1. Im-3 IrP3(100) on C2/m Ga4GeO8(001): ML-r2SCAN+rVV10 (remark: this method failed a lab check) W_sep 1.30 J/m^2
2. F-43m AlAs(110) on P4/mmm Ca3BN3(110): ML-r2SCAN+rVV10 (remark: this method failed a lab check) W_sep 1.09 J/m^2
3. LaNi2(111) [Fd-3m]/Nb3Au(111) [Pm-3n] interface: ML-r2SCAN+rVV10 (remark: this method failed a lab check) W_sep 3.37 J/m^2
4. In(101) [I4/mmm]/Ag2SO4(001) [Fddd] interface: ML-r2SCAN+rVV10 (remark: this method failed a lab check) W_sep 0.89 J/m^2
5. KrF2(101) [I4/mmm]/Ga2AsP(001) [P-4m2] [zincblende (100)] interface: ML-r2SCAN+rVV10 (remark: this method failed a lab check) W_sep 2.49 J/m^2
6. BaAg5(0001) [P6/mmm]/PrNbO4(22-1) [C2/c] interface: ML-r2SCAN+rVV10 (remark: this method failed a lab check) W_sep 0.89 J/m^2
7. ScAuSn(110) [F-43m]/MoPO4(011) [Cmcm] interface: ML-r2SCAN+rVV10 (remark: this method failed a lab check) W_sep 1.67 J/m^2
8. Cmce BaSiN2(010) on P-421m AgYTe2(100): ML-r2SCAN+rVV10 (remark: this method failed a lab check) W_sep 0.41 J/m^2
9. SrTiO3(100) [Pm-3m]/Hf(0001) [P63/mmc] interface, coincidence cell 4: ML-r2SCAN+rVV10 (remark: this method failed a lab check) W_sep 3.16 J/m^2
10. Sn(100) [I41/amd]/Si3Ge(210) [P-4m2] [diamond structure (310)] interface: ML-r2SCAN+rVV10 (remark: this method failed a lab check) W_sep 1.46 J/m^2
11. Ni3Ge(110) [Pm-3m]/LaYO3(001) [Pnma] interface: ML-r2SCAN+rVV10 (remark: this method failed a lab check) W_sep 2.19 J/m^2
12. Na2O(111) [Fm-3m]/BaTiO3(11-20) [R3m] interface, coincidence cell 2: ML-r2SCAN+rVV10 (remark: this method failed a lab check) W_sep 0.48 J/m^2
13. TmIn3(111) [Pm-3m]/LaTe(100) [Fm-3m] interface: ML-r2SCAN+rVV10 (remark: this method failed a lab check) W_sep 1.14 J/m^2
14. R-3m Ba3V2O8(01-12) on P212121 BaGeO3(001): ML-r2SCAN+rVV10 (remark: this method failed a lab check) W_sep 0.84 J/m^2
15. Mo(100) [Im-3m]/Cs2Se3(110) [Cmc21] interface: ML-r2SCAN+rVV10 (remark: this method failed a lab check) W_sep 2.09 J/m^2
16. SrZn2P2(0001) [P-3m1]/MgSb2O6(101) [P42/mnm] interface: ML-r2SCAN+rVV10 (remark: this method failed a lab check) W_sep 1.03 J/m^2
17. LiBr(110) [Fm-3m]/HfSe2(0001) [P-3m1] interface: ML-r2SCAN+rVV10 (remark: this method failed a lab check) W_sep 0.22 J/m^2
18. Si(110) [Fd-3m]/Sr2B2O5(001) [P21/c] interface: ML-r2SCAN+rVV10 (remark: this method failed a lab check) W_sep 1.38 J/m^2
19. Fm-3m PbF2(111) on I222 Ag2BaSnS4(001): ML-r2SCAN+rVV10 (remark: this method failed a lab check) W_sep 0.47 J/m^2
20. HfN(100) [Fm-3m]/Mg2GeO4(111) [Fd-3m] interface: ML-r2SCAN+rVV10 (remark: this method failed a lab check) W_sep 3.18 J/m^2
21. GaS(0001) [P63/mmc]/Li2PdO2(001) [Immm] interface: ML-r2SCAN+rVV10 (remark: this method failed a lab check) W_sep 0.35 J/m^2
22. P4/mmm FePd(001) on Fd-3m Ge(110): ML-r2SCAN+rVV10 (remark: this method failed a lab check) W_sep 3.11 J/m^2
23. YF3(111) [Pnma]/BiOCl(001) [P4/nmm] interface: ML-r2SCAN+rVV10 (remark: this method failed a lab check) W_sep 0.35 J/m^2
24. KCl(110) [Fm-3m]/Nb3Ge(110) [Pm-3n] interface: ML-r2SCAN+rVV10 (remark: this method failed a lab check) W_sep 0.87 J/m^2